glassy Sr7As29Se64 (at.%); ML-r2SCAN+rVV10 (remark: a learned potential made the glass); energy of formation from the elements -0.18 eV/atom